- two-layer SrB2Se6 slab: ML-r²SCAN+rVV10 (remark: this method failed a lab check) work of separation 0.353 J m-2
- two-layer Ca2P2Te5 slab: ML-r²SCAN+rVV10 (remark: this method failed a lab check) work of separation 0.290 J m-2
- two-layer NbCo2O2 slab: ML-r²SCAN+rVV10 (remark: this method failed a lab check) work of separation 0.423 J m-2
- bilayer LiNH3Br: ML-r²SCAN+rVV10 (remark: this method failed a lab check) work of separation 0.303 J m-2